Estimates, from a fitted model

Columns: ML-estimated fundamental gap [eV]; ML-estimated thermal conductivity [W m⁻¹ K⁻¹]; ML-estimated heat of formation [eV/atom]; ML-estimated incompressibility [GPa]
AgSrAsS4, 2.27 0.72 -0.79 35
Sc(CuS)3, 1.14 1.46 -1.0 80
orthorhombic K4PdI6 (Pbam), 1.37 0.58 -1.2 12
BaNaPO4, 7.06 1.83 -3.0 65
BeCl0.08F1.92, 10.99 5.1 -3.5 20
tetragonal ErV2ScO8 (I41/amd), 3.53 6.2 -3.1 150
Si0.15Ti1.71CuS4, 0.55 1.46 -1.2 100
Rb0.5Li0.5SbS2, 1.91 0.99 -0.77 20